ML estimates for materials that may not exist (not calculations):

| Formula | Space group | System | Method | Remark | Result |
|---|---|---|---|---|---|
| Al2GeTe | I-42d | Sr on Ge's site, in the growth that favours it most | ML-r2SCAN+rVV10 with HSE06 band edges | further charges may be stable | formation energy with Fermi level in mid gap 3.54 eV |
| bismuth oxyselenide | I4/mmm, No. 139 | selenium self-interstitial, in the growth that favours it most | ML-r2SCAN with HSE06 band edges | further charges may be stable | formation energy with Fermi level in mid gap 2.37 eV |
| Cd₂Zn₂SSe₃ | C2, No. 5 | substitutional gold on the cadmium site | an ML model of the study of a defect (r2SCAN+rVV10, against HSE06's band edges, with one trapped carrier's self-interaction removed) | further charges may be stable | defect's formation energy in mid-gap, under the growth that favours it 1.01 eV |
| caesium tungstate | Pnma, No. 62 | cesium on the tungsten site, in the growth that favours it most | ML-r2SCAN with HSE06 band edges | further charges may be stable | formation energy with Fermi level in mid gap 4.04 eV |
| lithium triniobate | Cmcm, No. 63 | substitutional nickel on the lithium site, in the growth that favours it most | ML-r2SCAN with HSE06 band edges | further charges may be stable | formation energy with Fermi level in mid gap -0.46 eV |
| Y3AlTe3S3 | R3m | Al on Te's site, in the growth that favours it most | ML-r2SCAN+rVV10 with HSE06 band edges | further charges may be stable | formation energy with Fermi level in mid gap 2.67 eV |
| BaAg₂HfS₄ | I222, No. 23 | substitutional bromine on the sulfur site, in the growth that favours it most | ML-r2SCAN with HSE06 band edges | further charges may be stable | formation energy with Fermi level in mid gap 1.66 eV |
| kesterite Cu₂BeSnSe₄ | - | hydrogen at an interstitial site | an ML model of the study of a defect (r2SCAN, against HSE06's band edges) | further charges may be stable | defect's formation energy in mid-gap, under the growth that favours it 1.70 eV |
| Zn₂Al₂PN₅ | P2₁, No. 4 | aluminum on the zinc site, in the growth that favours it most | ML-r2SCAN with HSE06 band edges | further charges may be stable | formation energy with Fermi level in mid gap 0.16 eV |
| Ga₂₀Sn₅Po₁₄S₂₁ | I4̄, No. 82 | tin on the gallium site, in the growth that favours it most | ML-r2SCAN+rVV10 with HSE06 band edges | further charges may be stable | formation energy with Fermi level in mid gap 0.75 eV |
| CuNbO₃ | C2/m, No. 12 | niobium self-interstitial, in the growth that favours it most | ML-r2SCAN with HSE06 band edges | further charges may be stable | formation energy with Fermi level in mid gap 5.55 eV |